Crystal & Space group & Case & Functional & E_form [eV] \\
\hline
Mn₂Ge₂O₅(TeO₃) & No. 12 & neutral O-site vacancy (V(O)), O-rich & ML-r2SCAN+U & 3.22 \\